This document contains no calculations or measurements, only machine-learned estimates of what each named method would give. Some random noise has been added.

At the estimated HSE06 level, the complex binding energy for neutral pair from neutral constituents (positive means attraction) for Zr_Si–Na_Si in elemental silicon is 2.5 eV.
[estimated HSE06] The Eb for neutral defects (isolated defects minus complex) for a bismuth–carbon defect pair (Bi_O–C_O) in rutile (titanium(IV) oxide) is 2.09 eV.
Estimated HSE06 | a pair made of the H interstitial and N replacing O (H_i–N_O) in cubic In2O3 | pairing energy for neutral pair from neutral constituents (> 0 is attractive) | 2.6 eV
The estimated HSE06 value of the binding energy Eb (energy cost of separating the pair) for neutral defects for Si on O's site next to interstitial Li in hexagonal La2O3 (P-3m1) is about 2.6 eV.
For a single W interstitial bound to the vacancy-centred Si4V cluster in diamond-cubic Ge, the estimated HSE06 trap binding energy (last interstitial only, all species neutral, positive if trapped) is 4.2 eV.
For the work of adhesion (energy per area to part the interface into relaxed surfaces, leaving the impurity where the energy is lower) for Mo(110) on Mo-terminated cubic perovskite-type SrMoO3(001) with 0.44 ML of O where the two meet (remark: not checked against measurements), the estimated r2SCAN value is about 1.1 J m-2.
Turning to In(101) deposited over 9.0e14 atoms/cm² of P on N-terminated TaN(0001) (tungsten carbide type) (remark: not checked against measurements), the estimated r2SCAN relaxed film-substrate work of separation amounts to 0.5 J m-2.
For a substitutional Fe atom neighboring a substitutional Zr atom in diamond cubic Si, the estimated HSE06 pairing energy (neutral defects, positive means attraction) is about 1.9 eV.
The estimated r2SCAN data give the bulk-to-interface segregation energy for Ni at an interstitial site at the interface of Ge(111) with an overlayer of CoSi2 (remark: an idealized interface) as about -1.5 eV.
The estimated HSE06 data give the pairing energy for neutral pair from neutral constituents (energy released on pairing) for a pair made of a hafnium-for-germanium substitution and a magnesium-for-silicon substitution in zinc-blende Si₀.₅Ge₀.₅ (alloy in an ordered configuration) as 1.56 eV.
As for S on Ge's site next to interstitial Hf in zinc-blende SiGe (F-43m, an ordered alloy), the complex binding energy (neutral pair from neutral constituents, > 0 is attractive) with estimated HSE06 comes out at 1.8 eV.
Next is the Bi(0001)/tugarinovite-type MoO2(-101) interface after the addition of S at a coverage of 1.62 ML (remark: this method has passed no lab check, and failed one on pairs that react), where estimated r²SCAN+rVV10 puts the work of separation (relaxed, with the impurity staying on whichever surface gives the lower energy) at 0.4 J m-2.
For an extra H atom between lattice sites at the interface of Si(100) with an overlayer of Ir (remark: an idealized interface), the segregation energy per atom (most stable interface position minus a position inside the semiconductor) expected from estimated r2SCAN is -1.2 eV.
The estimated HSE06 result for the binding energy of the complex (> 0 is attractive) for neutral defects of a defect pair of Se at the Ge position and Pt at the Ge position in zinc-blende Si0.5Ge0.5 (F-43m, #216, ordered alloy structure) is 1.5 eV.
Property: binding energy of the complex (isolated defects minus complex) for neutral pair from neutral constituents; system: a nearest-neighbor Mn_i–Se_Ge pair in zinc-blende Si0.5Ge0.5 (F-43m, ordered mixed crystal); estimated HSE06 value: about 1.1 eV.
The estimated HSE06 number for the pair binding energy for neutral pair from neutral constituents (positive if bound) of Zn on Ge's site next to Zn on Ge's site in zinc-blende SiGe (F-43m, an ordered alloy) is 0.5 eV.
For TiAl(101) bonded to TaN-terminated ε-Fe2N-type Ta2N(11-21) with 13.7 atoms of N per square nanometre in between (remark: this method has passed no lab check, and failed one on pairs that react), the interfacial work of separation (both surfaces relaxed, impurity retained by the one that binds it more strongly) at the estimated r²SCAN+rVV10 level of theory is about 2.86 J m-2.
The estimated HSE06 result for the binding energy (positive if they attract) (between neutral defects) of the Fe-N pair (Fe_i–N_Si) in Si is 1.8 eV.
